Li2CaGeO4 [I-42m], Cl on O's site
functional: ML-DD-RSH-CAM
remark: further charges may be stable
transition level above valence band (0/-1): 6.51 eV

SnAs2Se6 [R3]
functional: ML-r2SCAN and r2SCAN+rVV10
electronic permittivity: 9.2

Hf2Ga/ZnO(0001)
functional: ML-r2SCAN
interface energy: -5.48 J/m²

monoclinic Y2ZnPdO6 [P21/c, no. 14], (011) surface, from the bulk band edges
functional: ML-HSE06
ionization potential: 5.91 eV

monoclinic Ca10NiCr9O38(O2) [C2, no. 5]
functional: ML-HSE06
electronic permittivity: 3.56

cubic Y3AlF3 [Pm-3m, no. 221]
functional: ML-r2SCAN+rVV10
shear modulus: 48.4 GPa

R-3m KTbS2(10-14) on F-43m InAs(110)
functional: ML-r2SCAN+rVV10 with HSE06 band edges
remark: 4f levels left out
valence offset (film less substrate): -1.29 eV

a-Ge0.29Sb0.14S0.57
functional: ML-r2SCAN+rVV10
remark: a learned potential made the glass
density: 3.55 g/cm³